# Estimates from a network trained on simulations for known or invented materials (not calculations)

ML-r2SCAN run on Sc3C2 (scandium carbide) (P-3m1) finished: mean imaginary part of the interband dielectric function from 800 to 2500 nm = 10.1
ML-r2SCAN run on Ti3Rh4Au (P4/mmm) finished: imaginary part of the dielectric constant due to interband transitions at 1.5 eV = 29.9
ML-r2SCAN run on PtSn3S8 (platinum tin sulfide) (P-3m1) finished: Pugh ratio (K/G) = 1.50
ML-r²SCAN+rVV10 run on Ca9Ge3N2 (P-3m1) finished: DOS at EF with SOC = 0.500 per eV per atom
ML-r2SCAN run on intermetallic SrAg6In6 (Immm) finished: second-order elastic constant C44 = 24.1 GPa
ML-r2SCAN run on Y2CuAuO4 (yttrium copper gold oxide) (P-6m2), neutral oxygen vacancy finished: change in total supercell magnetisation on introducing a vacancy = -0.002 μB
ML-r2SCAN run on HgSb2 (mercury antimonide) (P-3m1) finished: reflectivity at 550 nm = 78.1 %
ML-r²SCAN shifted to the HSE06 gap with spin–orbit coupling run on Sr2IBrAt2 (P4mm) finished: index of refraction at 589 nm = 2.10
ML-r2SCAN run on Y9Fe3Si2Sn15Ru6 (Amm2) finished: lowest principal unscreened plasma frequency = 1.38 eV
ML-r2SCAN run on intermetallic Rh3Bi (I4/mmm) finished: imaginary part of the dielectric function at 633 nm = 38.1
ML-r²SCAN+rVV10 run on LiClO4·3H2O (P6_3mc) finished: E_CB2 − E_CB1 = 0.89 eV
ML-r2SCAN run on PuRu2Si2 (plutonium ruthenium silicide) (I4/mmm) finished: imaginary part of the dielectric constant due to interband transitions at 1.25 eV = 21.7